ML estimates for possibly hypothetical materials.

When InAs0.625P0.375/In0.6875Ga0.3125Sb on InSb(110) is calculated with ML-HSE06 + SOC (remark: this method failed a lab check), the conduction band lineup (In0.6875Ga0.3125Sb measured from InAs0.625P0.375) is 0.71 eV.
We ran ML-r2SCAN on RbPd2P2 [C2/c, monoclinic] and found that its compression modulus is 42.0 GPa.
When migration of the Bi vacancy in Bi2O2Se (bismuth oxyselenide) [I4/mmm, tetragonal] (ion charge: 3, path: the easiest) is calculated with ML-r2SCAN on a learned potential's paths, the Em is 2.19 eV.
We ran ML-r2SCAN+rVV10 on Al(110)/ML TiS3 and found that its ideal work of separation (unrelaxed) is 2.09 J/m^2.
When amorphous (SiO2)0.824(Y2O3)0.176 is calculated with an ML model of a learned potential, the volumetric mass density is 3.10 g/cc.
We ran ML-r2SCAN+rVV10 with HSE06 band edges on Pm-3m NdHg(111) on F-43m NbFeSb(110) (remark: this method failed a lab check; 4f levels left out) and found that its electron barrier height is 0.61 eV.
When La2Ga7Si [P-4m2, tetragonal] is calculated with ML-r2SCAN, the free-carrier plasma frequency is 4.70 eV.
We ran ML-r2SCAN on the (01-11) surface of ZrPd3In2 [P-3m1, trigonal] and found that its surface energy γ is 1.33 J/m^2.
We ran ML-r2SCAN on FeAgSn6Ge6O2 [Ima2, orthorhombic] and found that its compression modulus is 53 GPa.
We ran ML-HSE06 on AgAuBr4 [P21/c, monoclinic] and found that its predicted energy band gap is 1.27 eV.
We ran ML-r2SCAN+rVV10 with HSE06 band edges on the orthorhombic HfSi(001)/tetragonal BiOF(001) contact (remark: this method failed a lab check) and found that its electron barrier height is 0.32 eV.
When AuVAsO6 [C2/c, monoclinic] is calculated with ML-r2SCAN (remark: without LO-TO splitting), the highest optical phonon frequency at Γ is 733 cm-1.